Values estimated by a neural network

With ML-r²SCAN+rVV10 with HSE06 band edges, we obtain for SrMg₂Sb₂(10-11) (P-3m1) on a BAsO₄(100) (I-4) substrate a valence offset (film less substrate) of 6.25 eV. Calculations on GaN(11-20) (P6₃mc) on a CaGa₂As₂(20-25) (R-3m) substrate with ML-r²SCAN+rVV10 with HSE06 band edges yield a valence offset (film less substrate) of -2.86 eV. Calculations on K₂S(111) (Fm-3m) on a CdP₂(100) (Pna2₁) substrate with ML-r²SCAN+rVV10 with HSE06 band edges yield a valence offset (film less substrate) of -1.08 eV. With ML-r²SCAN+rVV10 with HSE06 band edges, we obtain for Ag₂MoO₄(111) (Fd-3m) on an OsAs₂(001) (Pnnm) substrate a valence offset (film less substrate) of -1.34 eV. Calculations on IrAs₃(110) (Im-3) on a LaGaO₃(100) (Pnma) substrate with ML-r²SCAN+rVV10 with HSE06 band edges yield a valence offset (film less substrate) of 3.92 eV. With ML-r²SCAN+rVV10 with HSE06 band edges, we obtain for Ca₃PN(110) (Pm-3m) on a ZrGeTe₄(010) (Cmc2₁) substrate a valence offset (film less substrate) of 0.27 eV. Calculations on NaCl(100) (Fm-3m) on a CdSe(10-10) (P6₃mc) substrate with ML-r²SCAN+rVV10 with HSE06 band edges yield a valence offset (film less substrate) of -2.24 eV. Calculations on Rb₂S₃(110) (Cmc2₁) on a Nd₂O₂Se(01-11) (P-3m1) substrate with ML-r²SCAN+rVV10 with HSE06 band edges (remark: 4f levels left out) yield a valence offset (film less substrate) of 0.17 eV.